Estimates, from a fitted model

For each compound: ML-estimated band gap [electron-volts]; ML-estimated enthalpy of formation from the elements [eV/atom]; ML-estimated thermal conductivity k [W/(m K)]; ML-estimated hardness [GPa]; ML-estimated Young's modulus [gigapascals]
Ag2Sn0.66Si0.34Se3 (Cc) | 1.03, -0.29, 0.242, 1.3, 33
K3Eu3AlBr12 | 3.31, -2.1, 0.63, 0.71, 20
NbBCO5 | 3.38, -2.2, 5.7, 7.3, 90
Ba1.694Sr0.03H2.447Cl | 3.24, -1.3, 1.82, 1.9, 48
KYSnS4 | 2.52, -1.5, 1.50, 1.9, 37
La4PO3F3 | 2.21, -3.7, 3.08, 5.9, 120
SrH4IClO5 | 4.61, -1.2, 0.79, 1.1, 36
Ba3P2 | 1.09, -1.2, 0.98, 2.1, 42